Values estimated by a neural network for real and hypothetical materials:

[ML-r2SCAN] HgAgAlMgS4 (C2/m): m*_DOS (electrons) = 0.244 m_e
[ML-r2SCAN+rVV10] film of CoSi2(111) (Fm-3m) on AlGaN2(010) (Pmc21) [wurtzite (10-10)]: shortest film–substrate distance = 1.81 angstrom
[ML-r2SCAN+U+rVV10] H3TeFeAs2F13 (Pnma): me* along c = 10.2 m_e
[ML-r2SCAN+rVV10] C2H8Cl3CuNS (P-1): predicted volume deformation potential of the minimum direct band gap = 0.45 eV
[ML-HSE06] TlAgMgF6 (P42nm), (100) surface, from the bulk band edges: electron affinity χ = 6.11 eV
[ML-r2SCAN] Ca2NiIr2PtRh2 (R-3): imaginary part of the dielectric constant due to interband transitions at 2 eV = 25.2
[ML-r2SCAN] AuMnPt2 (P4/mmm): elastic constant C66 = 81.5 GPa
[ML-r2SCAN] Al4In6Y (P-6m2): imaginary part of the dielectric constant due to interband transitions at 1.5 eV = 47.1
[ML-r2SCAN+rVV10] film of HoMg(111) (Pm-3m) on GaS(0001) (P63/mmc): shortest film–substrate distance = 2.48 angstrom
[ML-r2SCAN+rVV10] I3F (I213): Poisson's coefficient ν = 0.313
[ML-r2SCAN] Mo5Cr4Zr (P4/mmm): figure of merit ρλ along the optimal transport axis = 9.4 ×10⁻¹⁶ Ω m²
[ML-r2SCAN+rVV10] Tc2ZnAl (P4/nmm): E = 248 GPa